Properties predicted by machine learning for known or invented materials (not simulated directly).

We ran an ML model of a dielectric-dependent hybrid+SOC on the β-AlGaO3/β-Al0.25In0.25Ga1.5O3 heterojunction on β-AlGaO3(001) (remark: this method failed a lab check) and found that its Ec(β-Al0.25In0.25Ga1.5O3) - Ec(β-AlGaO3) is -1.04 eV.

When the La0.5Bi0.5LuO3/SrHfO3 heterojunction on PbSnO3(001) is calculated with an ML model of a dielectric-dependent hybrid+SOC (remark: this method failed a lab check), the Ec(SrHfO3) - Ec(La0.5Bi0.5LuO3) is 1.19 eV.

When Ba0.5Pb0.5SnO3/Sr0.5Pb0.5SnO3 on YInO3(001) is calculated with an ML model of a dielectric-dependent hybrid+SOC (remark: this method failed a lab check), the Ec(Sr0.5Pb0.5SnO3) - Ec(Ba0.5Pb0.5SnO3) is 0.58 eV.

We ran an ML model of a dielectric-dependent hybrid+SOC on β-Al0.5In0.25Ga1.25O3/β-Al0.75Ga1.25O3 on β-AlIn0.5Ga0.5O3(010) (remark: this method failed a lab check) and found that its Ec(β-Al0.75Ga1.25O3) - Ec(β-Al0.5In0.25Ga1.25O3) is 0.50 eV.

When the CaTiO3/PbTi0.5Ge0.5O3 heterojunction on BaTiO3(001) is calculated with an ML model of a dielectric-dependent hybrid+SOC (remark: this method failed a lab check), the Ec(PbTi0.5Ge0.5O3) - Ec(CaTiO3) is 0.33 eV.

We ran an ML model of a dielectric-dependent hybrid+SOC on the SrTi0.25Ge0.75O3/SrZr0.5Sn0.5O3 heterojunction on LaGa0.75Sc0.25O3(001) (remark: this method failed a lab check) and found that its Ec(SrZr0.5Sn0.5O3) - Ec(SrTi0.25Ge0.75O3) is 2.10 eV.

We ran an ML model of a dielectric-dependent hybrid+SOC on the La0.5Bi0.5Al0.5Sc0.5O3/BiGa0.5Lu0.5O3 heterojunction on BaSnO3(001) (remark: this method failed a lab check) and found that its Ec(BiGa0.5Lu0.5O3) - Ec(La0.5Bi0.5Al0.5Sc0.5O3) is 0.04 eV.

When the Ca0.5Pb0.5TiO3/LaAlO3 heterojunction on NaSbO3(001) is calculated with an ML model of a dielectric-dependent hybrid+SOC (remark: this method failed a lab check), the Ec(LaAlO3) - Ec(Ca0.5Pb0.5TiO3) is 1.79 eV.

We ran an ML model of a dielectric-dependent hybrid+SOC on LaAl0.25Y0.75O3/LaSc0.25In0.75O3 on SrTiO3(001) (remark: this method failed a lab check) and found that its Ec(LaSc0.25In0.75O3) - Ec(LaAl0.25Y0.75O3) is -1.04 eV.

When PbSnO3/LaScO3 on KTa0.5Sb0.5O3(001) is calculated with an ML model of a dielectric-dependent hybrid+SOC (remark: this method failed a lab check), the Ec(LaScO3) - Ec(PbSnO3) is 2.58 eV.

We ran an ML model of a dielectric-dependent hybrid+SOC on the CaZrO3/Sr0.5Ca0.5Sn0.75Ge0.25O3 heterojunction on SrTiO3(001) (remark: this method failed a lab check) and found that its Ec(Sr0.5Ca0.5Sn0.75Ge0.25O3) - Ec(CaZrO3) is -1.96 eV.

We ran an ML model of a dielectric-dependent hybrid+SOC on the β-AlGaO3/β-Ga2O3 heterojunction on β-Al0.75In0.5Ga0.75O3(001) (remark: this method failed a lab check) and found that its Ec(β-Ga2O3) - Ec(β-AlGaO3) is -0.87 eV.